Values estimated by a neural network for possibly hypothetical materials.

Within ML-HSE06 + spin-orbit coupling, the CdₓMg₁₋ₓTe (x = 0.875)/AlₓGa₁₋ₓSb (x = 0.9375) interface on a (001) ZnTe substrate (remark: this method failed a lab check) is found to have an electron barrier from the first layer into the second of 0.4 eV.
the CdS/In₀.₁₈₇₅Al₀.₈₁₂₅As₀.₇₅Sb₀.₂₅ interface on a (001) InP substrate was studied in ML-HSE06 + spin-orbit coupling (remark: this method failed a lab check), where its electron barrier from the first layer into the second equals 1.0 eV.
Within ML-RPBE, the (0001) surface of GaHfN2 in R-3m is found to have an adsorption energy of O by RPBE of 0.3 eV.
Within ML-r2SCAN meta-GGA, Ba3SrGe2 in Pmc21 is found to have a static permittivity of 33.
holmium scandium germanide (Ho₂ScGe₂) in No. 127 was studied in ML-HSE06 hybrid DFT (remark: 4f levels left out), where its predicted band gap equals 0.0 eV.
Within ML-r2SCAN meta-GGA, the (1 1 1) facet of Nb₅Si₂P in No. 140 is found to have a work function of 4.0 eV.
A neutral tin-site vacancy (V(Sn)) in intermetallic La₂Au₃Zn₄Sn in No. 115 (μ_Sn at the Sn-rich limit) was studied in ML-r2SCAN meta-GGA, where its defect formation energy equals 1.4 eV.
non-crystalline Hf₀.₄₂Al₀.₃₈Si₀.₁Zr₀.₁O₁.₈₁ was studied in ML-r2SCAN with HSE06's shift (remark: a learned potential made the glass; this method failed a lab check), where its predicted Tauc gap equals 5.6 eV.